Surrogate-model predictions

[surrogate r²SCAN+rVV10] film of LuPd (111) on SnS₂ (0001) (remark: this method failed a lab check: work of separation): work of separation = 3.55 J m⁻²
[surrogate r²SCAN+rVV10] Pm-3m SrMg(110) on P6/mmm YSi2(11-20): work of separation = 1.42 J m⁻²
[surrogate r²SCAN+rVV10] Fd-3m Bi2Ru2O7(100) on Fm-3m Ir(100): work of separation = 2.39 J m⁻²
[surrogate r²SCAN+rVV10] film of Pr (0001) on Ca₂Ge (001) (remark: this method failed a lab check: work of separation): work of separation = 1.27 J m⁻²
[surrogate r²SCAN+rVV10] Fm-3m Co(111) on P42/mnm GeO2(100) (remark: this method failed a lab check: work of separation): work of separation = 1.29 J m⁻²
[surrogate r²SCAN+rVV10] film of AuZn (110) on Co₂MnGa (110): work of separation = 3.1 J m⁻²
[surrogate r²SCAN+rVV10] film of Ta₂C (0001) on LuPd (100): work of separation = 3.73 J m⁻²
[surrogate r²SCAN+rVV10] P63/mmc Co(10-10) on P4/mmm TiAlN2(001) [rock salt (100)]: work of separation = 3.14 J m⁻²
[surrogate r²SCAN+rVV10] film of ZrSi (010) on YbHg (110): work of separation = 2.12 J m⁻²
[surrogate r²SCAN+rVV10] Nb (110)/Ni₂Si (100) interface (remark: this method has passed no lab check, and failed one on pairs that react): work of separation = 4.15 J m⁻²
[surrogate r²SCAN+rVV10] film of PtCoO₂ (011̄2) on cubic GeTe (110) (remark: this method failed a lab check: work of separation): work of separation = 1.14 J m⁻²
[surrogate r²SCAN+rVV10] I4/mcm Cr5B3(101) on I4/mmm ZrAl3(001): work of separation = 4.35 J m⁻²
[surrogate r²SCAN+rVV10] film of Na₃P (101̄0) on Fe₂O₃ (0001): work of separation = 2.25 J m⁻²
[surrogate r²SCAN+rVV10] C2/m Ni3Sn4(100) on R-3m MgCN2(01-12) (remark: this method failed a lab check: work of separation): work of separation = 0.94 J m⁻²
[surrogate r²SCAN+rVV10] film of hexagonal Co (101̄0) on TiSi₂ (010) (Fddd): work of separation = 4.19 J m⁻²
[surrogate r²SCAN+rVV10] Fm-3m PaN(100) on P-3m1 Zr5Te6(11-20): work of separation = 2.07 J m⁻²
[surrogate r²SCAN+rVV10] P21/c MoO2(010) on Pm-3m Pd3Sn(111): work of separation = 1.12 J m⁻²
[surrogate r²SCAN+rVV10] film of Re (101̄0) on Pt₅Se₄ (001): work of separation = 2.69 J m⁻²
[surrogate r²SCAN+rVV10] Pm-3m ScPt3(111) on P-62m Pd2Si(0001): work of separation = 3.45 J m⁻²
[surrogate r²SCAN+rVV10] film of LaTe (100) on TiB₂ (101̄1): work of separation = 1.62 J m⁻²
[surrogate r²SCAN+rVV10] CuAu (101)/La-ended La₂SiO₅ (010) interface (remark: this method failed a lab check: a work of adhesion's change between two substrates): work of separation = 0.94 J m⁻²
[surrogate r²SCAN+rVV10] film of In (110) on BaSiF₆ (112̄0) (remark: this method failed a lab check: work of separation): work of separation = 0.25 J m⁻²
[surrogate r²SCAN+rVV10] film of SrRuO₃ (010) on Pa (110): work of separation = 6.28 J m⁻²
[surrogate r²SCAN+rVV10] film of Bi₂OS₂ (001) on RbBr (100): work of separation = 0.23 J m⁻²
[surrogate r²SCAN+rVV10] film of TaB₂ (101̄1) on LuRh₂ (111): work of separation = 3.82 J m⁻²
[surrogate r²SCAN+rVV10] P63/mmc Tc(0001) on P-31c Ti3O(0001): work of separation = 5.33 J m⁻²
[surrogate r²SCAN+rVV10] film of OsP₂ (101) on SrS₂ (001): work of separation = 2.08 J m⁻²
[surrogate r²SCAN+rVV10] film of LaNi₂ (111) on Li₃Sb (111) (remark: this method failed a lab check: work of separation): work of separation = 1.17 J m⁻²
[surrogate r²SCAN+rVV10] film of Pd₃S (001) on Na₃OCl (100) (remark: this method failed a lab check: work of separation): work of separation = 1.52 J m⁻²
[surrogate r²SCAN+rVV10] film of Li₃Sb (111) on BeTe (111)B: work of separation = 0.92 J m⁻²
[surrogate r²SCAN+rVV10] film of Ga (111) on YbHg (100): work of separation = 2.29 J m⁻²
[surrogate r²SCAN+rVV10] film of CuAu (110) on Ir (110): work of separation = 4.06 J m⁻²